These calculated values have been blurred a little, so none is exact

compound  space group  case  functional  remark  result
wurtzite GaN  P63mc  fluorine interstitial beside germanium on the gallium site  approximate HSE06  F_i can rearrange into a lower defect  binding energy for E_F pinned at the conduction band's bottom 0.07 eV
hafnon, HfSiO4  -  Ti on Hf's site next to Y on Hf's site  approximate HSE06  -  charge-neutral pair binding energy 0.47 eV
tetragonal SnO  -  nearest-neighbour configuration of F at a site normally held by O and one F atom in place of a host O atom  approximate HSE06  -  defect-pair binding energy for F_O(+1) + F_O(+1) → F_O–F_O(+2) -0.21 eV
HfZrO4  Pc  Sc-on-Hf substitution adjacent to Ti substituting for Hf, an ordered alloy  approximate HSE06  -  binding energy of the neutral pair -0.01 eV
monoclinic Ga2O3  -  Al_Ga-S_O complex  approximate HSE06  -  pair binding energy (Al_Ga(0) + S_O(0) → Al_Ga–S_O(0)) -0.31 eV
diamond cubic Si  -  single B atom replacing Si and the Se-on-Si substitution on neighbouring sites  approximate HSE06  -  neutral-state association energy 1.67 eV
monoclinic HfO2  -  Ba substituting for Hf adjacent to the S-on-O substitution  approximate HSE06  the host may rearrange around Ba_Hf(0)  binding energy for Ba_Hf(0) + S_O(+2) → Ba_Hf–S_O(+2) 3.21 eV
4H-SiC  -  boron in place of one carbon atom paired with a H_i interstitial  approximate HSE06  -  neutral complex dissociation energy 3.06 eV
α-Al2O3  -  Hf_Al-Zr_Al pair  approximate HSE06  -  binding energy (positive if they attract) (Hf_Al(0) + Zr_Al(0) → Hf_Al–Zr_Al(0)) 1.68 eV
cubic Y2O3  -  Ca in place of one Y atom next to substitutional Ge on the Y sublattice  approximate HSE06  the host may rearrange around Ca_Y(+1)  binding energy for E_F pinned at the host's own trapped hole's level 0.84 eV
rhombohedral perovskite LaAlO3  -  1NN complex of the V_La defect with a single Sr atom replacing La  approximate HSE06  -  complex binding energy with E_F at mid-gap -0.6 eV
BN  F-43m  1NN complex of a vacant N site with the C_B substitutional defect  approximate HSE06  C_B–v_N(-2) can rearrange into a lower defect; the host may rearrange around C_B–v_N(-2); C_B–v_N can rearrange into a lower defect; v_N can rearrange into a lower defect  binding energy associated with C_B(-1) + v_N(-1) → C_B–v_N(-2) 3.38 eV
quartz (SiO2)  P3221  H interstitial next to an extra, interstitial H atom  approximate HSE06  H_i–H_i(+2) is lower with its parts further apart  equilibrium binding energy at the valence band's top -0.96 eV
hexagonal La2O3  -  substitutional Ge on the La site in the first coordination shell of a single Al atom replacing La  approximate HSE06  -  binding energy for Al_La(0) + Ge_La(-3) → Al_La–Ge_La(-3) 0.82 eV
bixbyite In2O3  Ia-3  Al on In's site next to Si on In's site  approximate HSE06  -  association energy for Al_In(+1) + Si_In(+1) → Al_In–Si_In(+2) 0.6 eV
zircon (ZrSiO4)  -  nearest-neighbor pair of interstitial hydrogen and fluorine replacing an oxygen atom  approximate HSE06  -  charge-conserving binding energy for F_O(0) + H_i(-1) → F_O–H_i(-1) 1.53 eV